| crystal | space group | system | functional | result |
|---|---|---|---|---|
| Nd3Y3As2S6(1 1 -1) | P2/c | - | an ML model of the study of adsorption in HSE06+D4 (starting from r²SCAN's structures) | E_ads of CO (HSE06+D4) -0.7 eV |
| Ca2Zn15Ga2(01-18) | R-3m | - | an ML model of the study of adsorption in HSE06 (starting from r²SCAN's structures) | E_ads(H) from HSE06 -0.2 eV |
| NaHf10As5C12(10-10) | P6_3mc | - | ML-RPBE | hydrogen adsorption energy calculated with the RPBE functional -0.7 eV |
| Zr4ON | I41md | (101) surface | ML-RPBE | OH adsorption energy using the revised PBE functional of Hammer, Hansen and Nørskov -2.4 eV |
| HfAgIn(0 1 0) | Pmmn | - | ML-r2SCAN meta-GGA | r²SCAN adsorption energy of Cl -1.8 eV |
| Ag6Au5Sn(0 1 1) | Immm | - | an ML model of the study of adsorption in HSE06 (starting from r²SCAN+rVV10's structures) | HSE06 adsorption energy of CO -0.2 eV |
| Sr3Sn4(0 1 0) | Cmcm | - | ML-RPBE | hydrogen adsorption energy calculated with the RPBE functional 0.1 eV |
| Tc2MnZn | Fm-3m | (100) surface | ML-r2SCAN meta-GGA | r²SCAN adsorption energy of O -1.3 eV |
| LaY2S3(01-11) | P-3m1 | - | ML-RPBE | OH adsorption energy using the revised PBE functional of Hammer, Hansen and Nørskov -1.6 eV |
| Co11Sn8(1 0 1) | Pnma | - | ML-RPBE | nitrogen adsorption energy calculated with the RPBE functional -0.3 eV |
| Ba4Nb3VO12(2 1 1) | Im-3m | - | ML-r2SCAN meta-GGA | r²SCAN adsorption energy of H -0.7 eV |
| ZnHfIr2(1 1 0) | Cmcm | - | ML-RPBE | hydrogen adsorption energy calculated with the RPBE functional -0.5 eV |
| Y6Au5Zn | Cmmm | (151) surface | an ML model of the study of adsorption in HSE06+D4 (starting from r²SCAN's structures) | adsorption energy of hydrogen from HSE06 with the D4 dispersion correction -0.8 eV |
| Nb2Te2Se(1 0 0) | P2_1/m | - | ML-RPBE | nitrogen adsorption energy calculated with the RPBE functional 0.8 eV |
| Pd9Ni2Rb2InSb2(0 1 0) | Cmmm | - | an ML model of the study of adsorption in HSE06 (starting from r²SCAN's structures) | E_ads(S) from HSE06 -0.5 eV |
| Hf9Mo4Ga(10-10) | P6_3/mmc | - | ML-RPBE | carbon adsorption energy calculated with the RPBE functional 0.3 eV |